# Estimates from a network trained on simulations for real and hypothetical materials

Calculations on the ZnSe/Ge<sub>0.96875</sub>Si<sub>0.03125</sub> interface grown on GaAs(001) with ML-HSE06 + SOC (remark: this method failed a lab check) yield a ΔE<sub>c</sub> (Si<sub>0.03125</sub>Ge<sub>0.96875</sub> relative to ZnSe) of -0.07 eV.
Calculations on a (010) slab of MgAg<sub>3</sub>ZnAl (Cmcm, No. 63) with ML-r2SCAN yield a specific surface energy of 0.91 J m⁻².
With ML-HSE06, we obtain for a (0001) slab of Y<sub>2</sub>BeSnS<sub>6</sub> (R-3, No. 148) (from the bulk band edges) an ionization energy of 7.22 eV.
Calculations on Fm-3m SnTe(100) grown on Cmcm MgTi<sub>2</sub>O<sub>5</sub>(001) with ML-r2SCAN+rVV10 with HSE06 band edges yield a ΔE<sub>v</sub> (SnTe relative to MgTi<sub>2</sub>O<sub>5</sub>) of 3.48 eV.
Calculations on amorphous Zr80Hf12La8 oxide with ML-r2SCAN+rVV10 (remark: a learned potential made the glass) yield a Young's modulus of 135 GPa.
Calculations on Ti<sub>Al</sub> in BeAl<sub>2</sub>SiAs<sub>4</sub> (Pc, No. 7) with ML-HSE06 (remark: further charges may be stable) yield an acceptor level (0/1-) above E<sub>v</sub> of 1.39 eV.
With ML-r2SCAN with HSE06's shift, we obtain for amorphous tantalum tellurium oxide (Te/(Ta+Te) = 0.43) (remark: a learned potential made the glass; this method failed a lab check) an estimated Tauc gap of 4.02 eV.
With ML-DD-RSH-CAM, we obtain for Co<sub>Ge</sub> in Ge<sub>5</sub>Si<sub>11</sub> (Cm, No. 8) (remark: further charges may be stable) a donor level (1+/0) above E<sub>v</sub> of 0.01 eV.
With ML-r2SCAN, we obtain for LaIn<sub>7</sub>PtRh (P6<sub>3</sub>/mmc, No. 194) an elastic shear modulus of 33.9 GPa.
Calculations on Ba<sub>2</sub>AlAu<sub>4</sub>Si<sub>3</sub> (P-4m2, No. 115) with ML-r2SCAN yield an incompressibility of 83 GPa.
Calculations on amorphous LaSiSrYON (16.8 at.% La, 16.8 at.% Si, 3.5 at.% Sr, 2 at.% Y, 51.7 at.% O and 9.1 at.% N) with ML-r2SCAN (remark: a learned potential made the glass) yield an energy of formation (E<sub>form</sub>) of -3.09 eV/atom.
With ML-r2SCAN, we obtain for WRuPd (R-3m, No. 166) an incompressibility of 270 GPa.
With ML-r2SCAN, we obtain for Pd<sub>4</sub>AlGe (Pmc2<sub>1</sub>, No. 26) an estimated band gap of 0.00 eV.
With an ML model of a dielectric-dependent hybrid + SOC, we obtain for the β-Ga<sub>0.5</sub>Al<sub>1.5</sub>O<sub>3</sub>/β-Ga<sub>2</sub>O<sub>3</sub> interface grown on β-Al<sub>1.25</sub>In<sub>0.5</sub>Ga<sub>0.25</sub>O<sub>3</sub>(001) (remark: this method failed a lab check) a ΔE<sub>v</sub> (β-Al<sub>1.5</sub>Ga<sub>0.5</sub>O<sub>3</sub> relative to β-Ga<sub>2</sub>O<sub>3</sub>) of -0.26 eV.
With ML-HSE06, we obtain for CsSr<sub>3</sub>NbO<sub>6</sub> (R-3c, No. 167) a clamped-ion dielectric permittivity ε(∞) of 3.62.
With ML-r2SCAN+rVV10 with HSE06 band edges, we obtain for Fm-3m BaO(100) grown on R-3m RbLuSe<sub>2</sub>(10-14) a ΔE<sub>v</sub> (BaO relative to RbLuSe<sub>2</sub>) of -1.43 eV.
With an ML model of a dielectric-dependent hybrid + SOC, we obtain for LaAl0.25Lu0.75O3/KNbO3 on Ba0.5Sr0.5TiO3(001) (remark: this method failed a lab check) a ΔE<sub>v</sub> (LaAl<sub>0.25</sub>Lu<sub>0.75</sub>O<sub>3</sub> relative to KNbO<sub>3</sub>) of 0.43 eV.
With ML-r2SCAN, we obtain for MoPd<sub>2</sub> (C2/m, No. 12) an incompressibility of 226 GPa.
Calculations on a (113) slab of ScNiH<sub>3</sub> (Cmcm, No. 63) with an ML model of the study of adsorption in HSE06+D4 (starting from r2SCAN's structures) yield a ΔE<sub>ads</sub> of O (HSE06-D4) of -1.07 eV.
With ML-r2SCAN, we obtain for Hf<sub>7</sub>MoN<sub>8</sub> (R-3m, No. 166) an elastic shear modulus of 165 GPa.
Calculations on a dilute Ir solute in bcc Mo with ML-r2SCAN yield a ΔH<sub>sol</sub> (elemental solute reference) of 0.34 eV.
Calculations on a neutral Cr vacancy in Ba24Cr7TeO48 (R3m) (Cr-rich) with ML-r2SCAN yield an E<sub>f</sub> of 10.18 eV.
With ML-r2SCAN+rVV10, we obtain for the Pm-3m CuAu<sub>3</sub>(110)/P6<sub>3</sub>mc CdSe(10-10) interface (remark: this method failed a lab check) a work of separation of 1.22 J m⁻².
With ML-r2SCAN, we obtain for a (112) slab of Mg<sub>4</sub>Ni<sub>3</sub>AgIr<sub>7</sub>Pt<sub>3</sub> (P4/mmm, No. 123) an electron work function of 4.61 eV.
Calculations on the β-Ga<sub>2</sub>O<sub>3</sub>/β-Ga<sub>0.5</sub>Al<sub>1.5</sub>O<sub>3</sub> interface grown on β-Al<sub>0.5</sub>In<sub>0.5</sub>GaO<sub>3</sub>(001) with an ML model of a dielectric-dependent hybrid + SOC (remark: this method failed a lab check) yield a ΔE<sub>c</sub> (β-Al<sub>1.5</sub>Ga<sub>0.5</sub>O<sub>3</sub> relative to β-Ga<sub>2</sub>O<sub>3</sub>) of 1.21 eV.
Calculations on amorphous W-Ti-Ir (29 at.% Ti and 5 at.% Ir, balance W) with ML-r2SCAN (remark: a learned potential made the glass; the modulus is about 15% above a fully relaxed glass's) yield a Young's modulus of 177 GPa.
With ML-HSE06, we obtain for La4Zr3Sn2Te3 (P21/m) an estimated band gap of 0.00 eV.
With ML-r2SCAN+rVV10, we obtain for amorphous SiLaON (27.9 at.% Si, 12.5 at.% La, 29.8 at.% O and 29.8 at.% N) (remark: a learned potential made the glass) a mass density (ρ) of 4.21 g cm⁻³.
With ML-r2SCAN+rVV10, we obtain for Cu<sub>3</sub>Si<sub>4</sub>O<sub>10</sub>(O<sub>2</sub>) (Cc, No. 9) an electron effective mass of 17.2 m_e.
With ML-r2SCAN+rVV10, we obtain for K5AuBr4 (C2/m) an effective mass of holes of 3.9 m_e.
Calculations on K<sub>Ba</sub> in Ba<sub>2</sub>Si<sub>5</sub>N<sub>8</sub> (Pmn2<sub>1</sub>, No. 31) (Δμ at the growth limit of lowest defect ΔH<sub>f</sub>) with ML-r2SCAN with HSE06 band edges (remark: further charges may be stable) yield a formation energy with the Fermi level at midgap of 0.02 eV.
With ML-r2SCAN, we obtain for RuSe<sub>2</sub> (Pnnm, No. 58) (temperature: 300 K) a lattice contribution to thermal conductivity in the isotopically pure limit of 31.8 W/m·K.